Estimates for ideal, clean interfaces

film of orthorhombic TiSi(210) on tetragonal TaP(001)
functional: ML-r2SCAN+rVV10
work of separation: 3.97 J/m²

film of C49 ZrSi2(001) on hexagonal MnAs(10-10)
functional: ML-r2SCAN+rVV10
work of separation: 1.55 J/m²